Estimates from a network trained on simulations for real and hypothetical materials.

[ML-r²SCAN+rVV10] amorphous germanium-silicon-antimony-tellurium (18 at.% Ge, 18 at.% Si, 27 at.% Sb and 37 at.% Te) (remark: a learned potential made the glass): Young modulus = 30 GPa
[ML-r²SCAN+rVV10] amorphous In-Sn-Ga-Al-O (cation ratio In:Sn:Ga:Al = 39:31:16:14) (remark: a learned potential made the glass): Young modulus = 120 GPa
[ML-r²SCAN+rVV10] amorphous Nb-La-Si-O (cation ratio Nb:La:Si = 67:21:12) (remark: a learned potential made the glass): Young modulus = 70 GPa
[ML-r2SCAN] amorphous W56Hf36Al8 (remark: a learned potential made the glass; the modulus is about 15% above a fully relaxed glass's): Young modulus = 148 GPa